| Crystal | Symmetry | Case | Functional | Remark | Result |
|---|---|---|---|---|---|
| triclinic Nb4Na4SiB7SbO26 | P1 | - | ML-r2SCAN | - | estimated band gap 3.08 eV |
| monolayer GaSe on Ag(110) | - | - | ML-r2SCAN+rVV10 with HSE06 band edges | this method failed a lab check | n-SBH 0.53 eV |
| CaCu2F6 | C2/m | (101) surface | ML-r2SCAN | - | valence band maximum below the vacuum level 6.83 eV |
| cubic Al2CdO4 | Fd-3m | - | ML-r2SCAN0 | - | static dielectric constant κ 9.0 |
| orthorhombic Mn4PtCa(011) surface | Cmcm | - | ML-r2SCAN+rVV10 | - | surface formation energy 1.42 J m-2 |
| monolayer SnSe2 on Tl(0001) | - | - | ML-r2SCAN+rVV10 with HSE06 band edges | this method failed a lab check | n-SBH 0.04 eV |
| a-W24Ga13Se46S17 | - | - | ML-r2SCAN with HSE06's shift | a learned potential made the glass; this method failed a lab check | estimated Tauc gap energy E_T 1.82 eV |
| monoclinic NiZr4C3 | P2/m | - | ML-r2SCAN | - | plasma frequency ω_p 2.96 eV |
| CrNiPt2 | I4/mmm | - | ML-r2SCAN | - | bulk modulus B_0 216 GPa |
| orthorhombic VSc2B5 | Cmcm | neutral Sc vacancy (Vac_Sc), Sc-rich | ML-r2SCAN | - | energy of formation 4.65 eV |
| Co3AuGa2 | R-3m | - | ML-r2SCAN | - | estimated band gap 0.00 eV |
| a-As52Te46Si2 | - | - | ML-r2SCAN+rVV10 | a learned potential made the glass | Young's modulus (Y) 20.5 GPa |
| Al0.125Ga0.875As0.375Sb0.625/Si1−xSnx (x = 0.03125) heterostructure, strained to Si0.6875Ge0.3125 (001) | - | - | ML-HSE06+SOC | this method failed a lab check | valence band offset of Al0.125Ga0.875As0.375Sb0.625 with respect to Si0.96875Sn0.03125 0.98 eV |
| tetragonal TiO2 | P42/mnm | substitutional vanadium on the Ti site, in the growth that favours it most | ML-r2SCAN with HSE06 band edges | further charges may be stable | defect formation energy at mid-gap -0.01 eV |
| ZrLi2 | P63/mmc | (10-10) surface | ML-r2SCAN | - | adsorption energy of CO calculated with the r²SCAN functional -3.00 eV |
| crystalline Ir3Zr on amorphous HfO2 with 4.5 O/nm² between them | - | - | ML-r2SCAN | a learned potential made the glass; this method failed a lab check | eWF 4.78 eV |
| HfO2–largely disordered Ni3Ta interface, with 4.5 interfacial O atoms per nm² | - | - | ML-r2SCAN | a learned potential made the glass; this method failed a lab check | eWF 4.39 eV |
| I-42d ZnSiAs2(110)/P42/nmc HfO2(001) junction | - | - | ML-r2SCAN+rVV10 | this method failed a lab check | work of separation W_sep 0.88 J m-2 |
| Ba2CuSi2O7 | C2/c | (31-1) surface, from the bulk band edges | ML-r2SCAN | - | valence band maximum below the vacuum level 5.68 eV |
| rhombohedral SnTiF6 | R-3 | - | ML-r2SCAN+U | - | hole effective mass 1.24 m0 |
| orthorhombic Ba7SrGe7BiSb4 | Cmcm | - | ML-r2SCAN | - | formation enthalpy -0.82 eV/atom |
| AuCu3/Ge(001) Schottky contact | - | - | ML-r2SCAN with HSE06 band edges | this method failed a lab check | n-SBH 0.59 eV |
| I4/mcm V5Si3(110)/I222 Ag2BaSnS4(001) interface | - | - | ML-r2SCAN+rVV10 with HSE06 band edges | this method failed a lab check | n-SBH 0.86 eV |
| hexagonal Ga3Nb5B | P63/mcm | - | ML-PBEsol | - | ρ(300 K) 47 μΩ·cm |
| orthorhombic Nb4CsI11 | Pmma | - | ML-r2SCAN+rVV10 | - | electron band mass 2.14 m0 |
| a-Si45N55 (mass density 2.478 g cm⁻³) | - | - | ML-r2SCAN+rVV10 | a learned potential made the glass | Young's modulus (Y) 185 GPa |
| cubic CoPb | Fm-3m | Pb_i migration, ion charge: 2, path: the easiest | ML-r2SCAN+rVV10 on a learned potential's paths | - | migration energy ΔE_m 0.27 eV |
| rhombohedral PtTaHf5N3 | R-3m | - | ML-r2SCAN | - | formation enthalpy -1.36 eV/atom |
| tetragonal AlVTi2(112) surface | P42/mmc | - | ML-r2SCAN | - | electron work function 3.88 eV |
| amorphous Ta89N7C4 at 2.336 g/cm³ | - | - | ML-r2SCAN+rVV10 | a learned potential made the glass | formation energy 0.12 eV/atom |
| orthorhombic inverse perovskite Sr3SiO | - | - | ML-r2SCAN+rVV10 | without LO-TO splitting | maximum zone-center phonon frequency (no LO-TO splitting) 373 1/cm |
| orthorhombic GaAg2SbS4 | Pmn21 | Ag vacancy (V_Ag) | ML-HSE06 | further charges may be stable | (−/0) acceptor level above the valence band 0.06 eV |